orthorhombic Ca2Ga2Se5 [Cmce]
functional: ML-hybrid DFT (HSE06)
electronic contribution to the dielectric constant: 6.11

monoclinic Mg4BeO5 [C2/m]
functional: ML-DFT (r2SCAN)
clamped-ion permittivity ε∞ computed with the r2SCAN functional: 3.01

orthorhombic MgHPO4 [Amm2]
functional: ML-hybrid DFT (HSE06)
electronic contribution to the dielectric constant: 2.37

triclinic Gd2Fe2SnS2O5 [P-1]
functional: ML-hybrid DFT (HSE06)
electronic contribution to the dielectric constant: 5.66

LiV(HPN3)2 [Cmc21]
functional: ML-hybrid DFT (HSE06)
electronic contribution to the dielectric constant: 4.64

triclinic potassium metavanadate (KVO3) [P-1]
functional: ML-DFT (r2SCAN)
electronic contribution to the dielectric constant: 3.02

monoclinic RbMgScTe3 [P21/m]
functional: ML-HSEsol
electronic contribution to the dielectric constant: 5.87

Ca4Y4Nb2Si3O21 [R-3]
functional: ML-DFT (r2SCAN)
electronic contribution to the dielectric constant: 3.76

tetragonal Zn5In2S8 [I-4m2]
functional: ML-DFT (r2SCAN)
electronic contribution to the dielectric constant: 5.58

rhombohedral PbCrTa(PO4)3 [R-3]
functional: ML-r2SCAN+U and HSE06
electronic contribution to the dielectric constant: 3.32

monoclinic GdPPo3 [P21/c]
functional: ML-hybrid DFT (HSE06)
electronic contribution to the dielectric constant: 16.2

CdGaBO4 [I-4]
functional: ML-hybrid DFT (HSE06)
electronic contribution to the dielectric constant: 3.24